Machine-learning estimates, not calculations

With estimated r²SCAN+rVV10, we obtain for Fm-3m InTe(111) on Cmcm NiB(110) an interfacial work of separation of 1.68 J m⁻². With estimated r²SCAN+rVV10, we obtain for rhombohedral BaGeF6(01-12) covered by pyrite-type PdAs2(110) (remark: this method failed a lab check: work of separation) an interfacial work of separation of 0.42 J m⁻².